# Learned estimates of DFT results for materials that may not exist (not simulated directly)

## Pb2ZnFeS6 (R3)
ML-HSE06 results
estimated band gap: 0.09 eV